# Values estimated by a neural network

ScAcSe₃ [Pnma, orthorhombic]
functional: ML-DFT-r2SCAN
r2SCAN electronic dielectric constant: 7.93

Mn₄Bi₃YO₁₄ [R32, rhombohedral]
functional: ML-DFT-r2SCAN
r2SCAN electronic dielectric constant: 8.7

K6Sc9TiHg2O28 [C2/c]
functional: ML-DFT-HSE06
clamped-ion dielectric permittivity ε(∞): 3.69

Ba₂GeO₄ [P2₁/m, monoclinic]
functional: ML-DFT-HSE06
clamped-ion dielectric permittivity ε(∞): 3.09

Bi₂Au₃Cs₃ [Ibam, orthorhombic]
functional: ML-DFT-r2SCAN
clamped-ion dielectric permittivity ε(∞): 8.1

VGdO₃ [P2₁/m, monoclinic]
functional: ML-DFT-HSE06
clamped-ion dielectric permittivity ε(∞): 4.57

CdMgTh₂P₂N₂ [P4/nmm, tetragonal]
functional: ML-DFT-r2SCAN
clamped-ion dielectric permittivity ε(∞): 9.6

Eu2GaSbO6 [I4/m]
functional: ML-DFT-r2SCAN
clamped-ion dielectric permittivity ε(∞): 5.91

La₂WO₇ [P1, triclinic]
functional: ML-DFT-r2SCAN
clamped-ion dielectric permittivity ε(∞): 4.28

Cr₃V₈Ho₂Sr₂O₂₅ [Pmc2₁, orthorhombic]
functional: ML-r2SCAN+U and HSE06
clamped-ion dielectric permittivity ε(∞): 6.20

Pt₂TaFe₃Ba₃O₁₄ [P321, trigonal]
functional: ML-DFT-HSE06
clamped-ion dielectric permittivity ε(∞): 4.42

GeBN₂Cl [P3, trigonal]
functional: ML-DFT-HSE06
clamped-ion dielectric permittivity ε(∞): 3.37